Estimates for ideal, clean interfaces

With ML-estimated r2SCAN+rVV10, we obtain for gadolinium scandate (100) [Pnma] on top of titanium dioxide (101) [P42/mnm] a W_sep of 1.61 J/m^2.